Approximate values from a learned model for possibly hypothetical materials (not calculations)

formula & space group & theory & reflectivity at 633 nm [%] \\
\hline
NdSc6Zn11Ru4Rh2 & P4/n & ML-DFT (r2SCAN) & 54.7 \\
Sr3Nb4Ge4 & I-43m & ML-DFT (r2SCAN) & 46.6 \\
SrAg3As & I4mm & ML-DFT (r2SCAN) & 49.4 \\
SrLa2Al6 & P2/m & ML-DFT (r2SCAN) & 55.9 \\
WAlCu & P4/nmm & ML-DFT (r2SCAN) & 53.0 \\
Sr2Pd3GaSn4 & P-4m2 & ML-DFT (r2SCAN) & 60.9 \\
TiWPtGa & F-43m & ML-DFT (r2SCAN) & 54.4 \\
La2Pt3Si & Pmm2 & ML-DFT (r2SCAN) & 51.0 \\